Estimates for ideal, clean interfaces

[surrogate r2SCAN+rVV10] cubic ZrRu(100)/rhombohedral BaNiF6(10-10) (remark: this method failed a lab check: work of separation): W_sep = 5.78 J/m²
[surrogate r2SCAN+rVV10] P4/mmm Sr2Nb5O9(001) on P41212 Ti5Si4(001): W_sep = 2.03 J/m²
[surrogate r2SCAN+rVV10] fcc Rh(111)/fluorite CaF2(111) (remark: this method failed a lab check: work of separation): W_sep = 0.5 J/m²
[surrogate r2SCAN+rVV10] P6/mmm VB2(10-12) on Fm-3m LaS(100): W_sep = 2.2 J/m²
[surrogate r2SCAN+rVV10] hexagonal Zr5Ge3(10-10)/zinc-blende BeTe(110) (remark: this method failed a lab check: work of separation): W_sep = 1.86 J/m²
[surrogate r2SCAN+rVV10] bcc Nb(110)/tetragonal Cu2CdSiTe4(001) (remark: this method failed a lab check: work of separation): W_sep = 2.24 J/m²
[surrogate r2SCAN+rVV10] cubic VH2(110)/rhombohedral Ca2PI(10-14) (remark: this method failed a lab check: work of separation): W_sep = 1.19 J/m²
[surrogate r2SCAN+rVV10] cubic ScAl3(111)/tetragonal Pd4S(100): W_sep = 4.33 J/m²
[surrogate r2SCAN+rVV10] Pm-3n V3Si(100) on C2/c BiVO4(110) (remark: this method failed a lab check: work of separation): W_sep = 2.75 J/m²
[surrogate r2SCAN+rVV10] orthorhombic ZrPtGe(001)/hexagonal PbI2(0001) (remark: this method failed a lab check: work of separation): W_sep = 0.56 J/m²
[surrogate r2SCAN+rVV10] tetragonal CrO2(101)/orthorhombic MgGeN2(100) (remark: this method failed a lab check: work of separation): W_sep = 2 J/m²
[surrogate r2SCAN+rVV10] tetragonal TiH2(101)/trigonal MgI2(0001) (remark: this method failed a lab check: work of separation): W_sep = 0.2 J/m²
[surrogate r2SCAN+rVV10] TiAl(101) in contact with Si-terminated Mo5Si3(110) (W5Si3 type) (remark: this method has passed no lab check, and failed one on pairs that react): W_sep = 3.41 J/m²
[surrogate r2SCAN+rVV10] P63/mmc Zr(0001) on R-3c GaF3(0001) (remark: this method failed a lab check: work of separation): W_sep = 3.03 J/m²
[surrogate r2SCAN+rVV10] Fe(110) in contact with VN(001) (rock salt type) (remark: this method has passed no lab check, and failed one on pairs that react): W_sep = 3.23 J/m²
[surrogate r2SCAN+rVV10] Pnma CaSnO3(001) on Immm Na2PtO2(010): W_sep = 1.07 J/m²